Machine-learning estimates.

[ML-r²SCAN+rVV10] amorphous Hf53Ge34Ni13 oxynitride with 41% N (remark: a learned potential made the glass): E-modulus = 135 GPa
[ML-r²SCAN+rVV10] a-AlHfSiOxNy (Al:Hf:Si = 78:13:9, O:N = 77:23) (remark: a learned potential made the glass): E-modulus = 169 GPa
[ML-r2SCAN] amorphous Y55Co28Ta17 (remark: a learned potential made the glass; the modulus is about 15% above a fully relaxed glass's): E-modulus = 51 GPa
[ML-r2SCAN] Nb76Si12Y12 metallic glass (remark: a learned potential made the glass; the modulus is about 15% above a fully relaxed glass's): E-modulus = 105 GPa
[ML-r²SCAN+rVV10] amorphous As71Te17Se12 (remark: a learned potential made the glass): E-modulus = 23 GPa
[ML-r²SCAN+rVV10] a-MgAlOxNy (Mg:Al = 76:24, O:N = 72:28) (remark: a learned potential made the glass): E-modulus = 133 GPa
[ML-r2SCAN] Ti36W53Zr11 metallic glass (remark: a learned potential made the glass; the modulus is about 15% above a fully relaxed glass's): E-modulus = 128 GPa
[ML-r²SCAN+rVV10] a-W0.5Ge0.5O2.5 (remark: a learned potential made the glass): E-modulus = 38 GPa
[ML-r²SCAN+rVV10] a-Nb4Se64Te32 (remark: a learned potential made the glass): E-modulus = 16 GPa
[ML-r²SCAN+rVV10] amorphous Nb77Te23 oxynitride with 47% N (remark: a learned potential made the glass): E-modulus = 97 GPa
[ML-r²SCAN+rVV10] a-Si0.61Al0.18P0.11Zr0.1O1.965 (remark: a learned potential made the glass): E-modulus = 69 GPa
[ML-r²SCAN+rVV10] amorphous Ti15P8Te59S18 (remark: a learned potential made the glass): E-modulus = 23 GPa
[ML-r²SCAN+rVV10] a-Sr0.6Zr0.4O1.4 (remark: a learned potential made the glass): E-modulus = 73 GPa
[ML-r²SCAN+rVV10] a-Si0.53La0.32Ta0.15O1.915 (remark: a learned potential made the glass): E-modulus = 73 GPa
[ML-r²SCAN+rVV10] a-Si–C–N–H (35 at.% Si, 36 at.% C, 20 at.% N and 9 at.% H, ρ = 2.770 g/cm³) (remark: a learned potential made the glass): E-modulus = 255 GPa
[ML-r²SCAN+rVV10] amorphous Ta54Pb46 oxide (remark: a learned potential made the glass): E-modulus = 49 GPa